Estimated by a model fitted to DFT

Pm-3m LaMg(100)/P6422 TaSi2(10-10) junction; ML-estimated r²SCAN+rVV10; work of separation 3.28 J/m2
Pt3Sn(111) in contact with PdSi(011); ML-estimated r²SCAN+rVV10 (remark: this method has passed no lab check, and failed one on pairs that react); work of separation 2.97 J/m2